- amorphous 69.4Al₂O₃-15.7Ta₂O₅-14.8ZrO₂ (mol%): ML-r2SCAN+rVV10 (remark: a learned potential made the glass) formation energy -3.22 eV/atom
- amorphous 68Nb₂O₅·24Ta₂O₅·8P₂O₅: ML-r2SCAN+rVV10 (remark: a learned potential made the glass) formation energy -2.84 eV/atom
- amorphous 34.4TiO₂-30.1PbO-28SiO₂-7.5Nb₂O₅ (mol%): ML-r2SCAN+rVV10 (remark: a learned potential made the glass) formation energy -2.76 eV/atom
- amorphous In8Te92: ML-r2SCAN+rVV10 (remark: a learned potential made the glass) formation energy 0.04 eV/atom
- amorphous Sc75N21O4 at 2.246 g/cm³: ML-r2SCAN+rVV10 (remark: a learned potential made the glass) formation energy -1.00 eV/atom
- amorphous Mo63K37 oxide: ML-r2SCAN+rVV10 (remark: a learned potential made the glass) formation energy -2.34 eV/atom
- amorphous 55La₂O₃-45Nb₂O₅ (mol%): ML-r2SCAN+rVV10 (remark: a learned potential made the glass) formation energy -3.40 eV/atom
- Fe₈₃Hf₉Co₆Sc₂ metallic glass: ML-r²SCAN (remark: a learned potential made the glass) formation energy 0.06 eV/atom
- amorphous Si83Co17 oxynitride with 85% N: ML-r2SCAN+rVV10 (remark: a learned potential made the glass) formation energy -1.22 eV/atom
- amorphous 60WO₃-40ZrO₂ (mol%): ML-r2SCAN+rVV10 (remark: a learned potential made the glass) formation energy -2.72 eV/atom
- amorphous Ti33Ta30Zr20Sb17 oxide: ML-r2SCAN+rVV10 (remark: a learned potential made the glass) formation energy -3.00 eV/atom
- amorphous 48ZnO-19ZrO₂-18HfO₂-15SnO₂ (mol%): ML-r2SCAN+rVV10 (remark: a learned potential made the glass) formation energy -2.52 eV/atom